Machine-learning estimates, not calculations

| formula | symmetry | system | functional | remark | result |
|---|---|---|---|---|---|
| monoclinic hafnium(IV) oxide | #14 | N$_{O}$–Mn$_{Hf}$ complex | ML-predicted HSE06 | shallow levels aren't counted | transition level above valence band (-1/-2) 2.43 eV |
| wurtzite aluminium nitride | #186 | W$_{Al}$–Li$_{Al}$ complex | surrogate HSE06 | shallow levels aren't counted | transition level above valence band (+1/0) 2.35 eV |
| 4H-carborundum | - | Zn$_{C}$–Ge$_{Si}$ complex | ML-predicted HSE06 | shallow levels aren't counted | transition level above valence band (-1/-2) 1.85 eV |
| rutile (titanium(IV) oxide) | - | Be$_{Ti}$–As$_{Ti}$ complex | ML-predicted HSE06 | shallow levels aren't counted | transition level above valence band (-1/-3) 2.84 eV |
| 2H-moly disulfide | #194 | Ta$_{Mo}$–K$_{Mo}$ complex | estimated HSE06 | shallow levels aren't counted | transition level above valence band (0/-1) 0.44 eV |
| alpha-aluminum(III) oxide | - | Fe$_{i}$–Cl$_{i}$ complex | ML-estimated HSE06 | shallow levels aren't counted | transition level above valence band (+4/+3) 0.96 eV |
| zinc-blende ZnS | - | B-on-Zn substitution adjacent to a B-on-Zn substitution | ML-predicted HSE06 | shallow levels aren't counted | transition level above valence band (+2/0) 2.45 eV |
| wurtzite gallium mononitride | #186 | V$_{Ga}$–Si$_{N}$ complex | surrogate HSE06 | shallow levels aren't counted | transition level above valence band (+5/+4) 0.03 eV |
| cubic diamond (carbon) | - | H$_{i}$–P$_{C}$ complex | ML-predicted HSE06 | shallow levels aren't counted | transition level above valence band (+1/0) 2.22 eV |
| ordered Hf$_{0.5}$Zr$_{0.5}$O$_2$ | #7 | Sc$_{Hf}$–Ca$_{Hf}$ complex, an ordered alloy | ML-estimated HSE06 | shallow levels aren't counted | transition level above valence band (0/-1) 0.97 eV |
| monoclinic zirconium(IV) oxide | - | In$_{Zr}$–Al$_{Zr}$ complex | surrogate HSE06 | shallow levels aren't counted | transition level above valence band (+1/0) 0.47 eV |
| zinc-blende gallium monoarsenide | - | Mo$_{Ga}$–Cu$_{Ga}$ complex | ML-predicted HSE06 | shallow levels aren't counted | transition level above valence band (0/-1) 0.65 eV |
| α-beryllium monoxide | - | Fe$_{i}$–W$_{Be}$ complex | surrogate HSE06 | shallow levels aren't counted | transition level above valence band (+1/0) 5.66 eV |
| rutile tin(IV) oxide | - | Li$_{Sn}$–Al$_{Sn}$ complex | ML-estimated HSE06 | shallow levels aren't counted | transition level above valence band (-2/-3) 1.92 eV |
| zinc-blende GaP | F-43m | Ge on Ga's site next to a vacancy of Ga | surrogate HSE06 | shallow levels aren't counted | transition level above valence band (+1/0) 0.13 eV |
| cubic yttrium sesquioxide | - | W$_{Y}$–Ti$_{Y}$ complex | ML-HSE06 | shallow levels aren't counted | transition level above valence band (-1/-2) 5.27 eV |
| diamond cubic elemental silicon | - | Ga$_{Si}$–Cr$_{Si}$ complex | ML-estimated HSE06 | shallow levels aren't counted | transition level above valence band (0/-1) 1.06 eV |
| zinc-blende Si$_{0.5}$Ge$_{0.5}$ | - | Cu$_{i}$–Zn$_{Si}$ complex, an ordered alloy | estimated HSE06 | shallow levels aren't counted | transition level above valence band (0/-1) 0.13 eV |
| β-Ga2O3 | C2/m | Fe on Ga's site next to Ni on Ga's site | ML-HSE06 | shallow levels aren't counted | transition level above valence band (-1/-2) 4.13 eV |
| α-quartz silicon(IV) oxide | - | Nb$_{Si}$–F$_{O}$ complex | ML-estimated HSE06 | shallow levels aren't counted | transition level above valence band (0/-1) 5.86 eV |
| hafnium(IV) silicate (HfSiO$_4$) | #141 | Cu$_{i}$–Cl$_{O}$ complex | ML-predicted HSE06 | shallow levels aren't counted | transition level above valence band (+4/+3) 0.11 eV |
| α-quartz GeO2 | P3121 | Sr on Ge's site next to Te on O's site | ML-estimated HSE06 | shallow levels aren't counted | transition level above valence band (+1/0) 2.47 eV |
| zinc-blende aluminium arsenide | #216 | N$_{i}$–Fe$_{i}$ complex | ML-estimated HSE06 | shallow levels aren't counted | transition level above valence band (0/-1) 1.62 eV |
| 2H-tungsten(IV) selenide | #194 | Mg$_{W}$–C$_{Se}$ complex | estimated HSE06 | shallow levels aren't counted | transition level above valence band (0/-1) 0.59 eV |